Predictions of a model fitted to DFT for real and hypothetical materials (not first-principles results).

According to ML-r2SCAN+rVV10, Cu2Fr4N2H3SBr [P-1] has a hole effective mass of 5 m₀.
According to ML-r2SCAN+rVV10, K2DyScSe4 [R-3m] has a hole effective mass of 0.7 m₀.
According to ML-r2SCAN+rVV10, Fr6Ca2Ac4La2Te13S [C2/m] has a hole effective mass of 1.0 m₀.
At the ML-DFT (r2SCAN) level, In2WO6 [P-1] shows a hole effective mass of 4 m₀.